Within ML-r²SCAN, the Ni-Ru-Rh-Ir compound NiRuRhIr (R3m) is found to have a Weiss constant θ of 168 K.